Machine-learning estimates, not calculations

{"formula": "MgCu2-type NdPt2(110) grown on orthorhombic MgGeN2(010)", "xc": "ML-r²SCAN+rVV10", "remark": "this method failed a lab check: work of separation", "work per unit area to separate the interface into two free surfaces [J/m2]": 2.2}
{"formula": "tetragonal MoSi2(101) grown on tetragonal FeNi(101)", "xc": "ML-r²SCAN+rVV10", "work per unit area to separate the interface into two free surfaces [J/m2]": 4.2}
{"formula": "Pnma Ru4Si3(001) on Pm-3m Ba3SnO(100)", "xc": "ML-r²SCAN+rVV10", "work per unit area to separate the interface into two free surfaces [J/m2]": 2.2}
{"formula": "Ce(111) bonded to ZrSi2(001) (C49 type)", "xc": "ML-r²SCAN+rVV10", "remark": "this method has passed no lab check, and failed one on pairs that react", "reversible work per unit area to separate the interface into two free surfaces [J/m2]": 2.8}
{"formula": "Pnma TiSi(110) on Pm-3m LiTl(100)", "xc": "ML-r²SCAN+rVV10", "work per unit area to separate the interface into two free surfaces [J/m2]": 1.5}
{"formula": "hexagonal Be(0001) grown on cubic GaAs(111)A", "xc": "ML-r²SCAN+rVV10", "remark": "this method failed a lab check: work of separation", "work per unit area to separate the interface into two free surfaces [J/m2]": 1.2}
{"formula": "t-ZrO2(100) grown on cubic Li2S(111)", "xc": "ML-r²SCAN+rVV10", "work per unit area to separate the interface into two free surfaces [J/m2]": 1.3}
{"formula": "P4/mmm MnGa(001) on Fm-3m CsF(100)", "xc": "ML-r²SCAN+rVV10", "remark": "this method failed a lab check: work of separation", "work per unit area to separate the interface into two free surfaces [J/m2]": 0.2}
{"formula": "hexagonal TaB2(10-11) grown on trigonal Ta2C(01-11)", "xc": "ML-r²SCAN+rVV10", "work per unit area to separate the interface into two free surfaces [J/m2]": 4}
{"formula": "cubic LuS(100) grown on face-centered cubic Rh(110)", "xc": "ML-r²SCAN+rVV10", "work per unit area to separate the interface into two free surfaces [J/m2]": 3.6}
{"formula": "P4/mmm TiAl(101) on P63/mmc Pt2B(0001)", "xc": "ML-r²SCAN+rVV10", "work per unit area to separate the interface into two free surfaces [J/m2]": 4.9}
{"formula": "TiN(001) bonded to LaGaO3(010) (orthorhombic perovskite type)", "xc": "ML-r²SCAN+rVV10", "remark": "this method failed a lab check: a work of adhesion's change between two substrates", "reversible work per unit area to separate the interface into two free surfaces [J/m2]": 3}